Surrogate-model predictions

With ML-r2SCAN+rVV10, we obtain for monoclinic NbAs2(001) on a tetragonal HfO2(101) substrate (remark: this method failed a lab check: work of separation) a work of separation per unit area of 1.42 J/m^2.
Calculations on R-3m Ge4As2Te7(0001) on Fm-3m CsF(100) with ML-r2SCAN+rVV10 yield a work of separation per unit area of 0.2 J/m^2.
With ML-r2SCAN+rVV10, we obtain for P63/mmc Tl(10-10) on C2/c Ta2O5(100) (remark: this method failed a lab check: work of separation) a work of separation per unit area of 0.52 J/m^2.
Calculations on cubic MgPd(110) on a cubic NaF(100) substrate with ML-r2SCAN+rVV10 (remark: this method failed a lab check: work of separation) yield a work of separation per unit area of 0.43 J/m^2.
Calculations on a film of W(110) on NbN(001) with ML-r2SCAN+rVV10 (remark: this method has passed no lab check, and failed one on pairs that react) yield an interface separation energy of 3.45 J/m^2.
With ML-r2SCAN+rVV10, we obtain for cubic ZrB12(110) on a β′-TaRu(110) substrate a work of separation per unit area of 4.71 J/m^2.
Calculations on tetragonal NbP(101) on a trigonal SnS2(0001) substrate with ML-r2SCAN+rVV10 (remark: this method failed a lab check: work of separation) yield a work of separation per unit area of 2.07 J/m^2.
Calculations on Pm-3m TiRu(111) on P63/mmc Nb2AlC(0001) with ML-r2SCAN+rVV10 yield a work of separation per unit area of 4.91 J/m^2.